{"formula": "CaFe2O4-type O4Sc2Sr", "xc": "ML-DFT (r2SCAN)", "electronic permittivity by r2SCAN": 4.18}
{"formula": "GaCo on top of a-ZrO2", "xc": "ML-DFT (r2SCAN)", "remark": "a learned potential made the glass; this method failed a lab check", "effective work function [eV]": 4.03}
{"formula": "stack with a mixed oxide of germanium (50%) and thallium (50%) between amorphous SiO2 and amorphous HfO2", "xc": "ML-DFT (r2SCAN)", "remark": "a learned potential made the glass; this method failed a lab check; the HfO2 is largely crystalline", "threshold shift [V]": -0.807}
{"formula": "(001) Ca10Ge2Mg3P4Sb2 surface", "sg": "C2/m", "xc": "ML-DFT (r2SCAN)", "surface energy [J/m²]": 0.67}
{"formula": "B12CaH12", "sg": "C2/c", "xc": "ML-DFT (r2SCAN)", "static dielectric constant": 5.02}
{"formula": "Bi2Te3", "sg": "R-3m", "case": "Sn_Bi center", "xc": "ML-hybrid DFT (HSE06)", "remark": "further charges may be stable", "transition level above valence band (0/-1) [eV]": 0.10}
{"formula": "AsFe3MnO24P4Sb3", "sg": "P4_2nm", "xc": "ML-r2SCAN+U and HSE06", "static dielectric constant": 10.3}
{"formula": "CaCr on top of a-ZrO2", "xc": "ML-DFT (r2SCAN)", "remark": "a learned potential made the glass; this method failed a lab check", "effective work function [eV]": 3.56}
{"formula": "In3Sn on top of a-HfO2", "xc": "ML-DFT (r2SCAN)", "remark": "a learned potential made the glass", "unrelaxed work of separation [J/m²]": 0.46}
{"formula": "HfMg3N6Zr2", "sg": "C2/m", "xc": "ML-hybrid DFT (HSE06)", "electronic permittivity": 6.93}
{"formula": "Br3CuGaI", "sg": "P1", "xc": "ML-r2SCAN+rVV10", "mean electron effective mass [electron masses]": 0.43}
{"formula": "CsIn3Te5", "sg": "C2/m", "xc": "ML-hybrid DFT (HSE06)", "estimated band gap [eV]": 1.56}